Values estimated by a neural network (not simulated directly).

Within ML-r2SCAN and r2SCAN+rVV10, Zr₂In₃S₄I₁₃ [#8] is found to have an ion-clamped dielectric constant of 5.02.
ThRh₂Ge₂(101) surface [#139] was studied in ML-r²SCAN, where its γ_surf equals 1.57 J/m^2.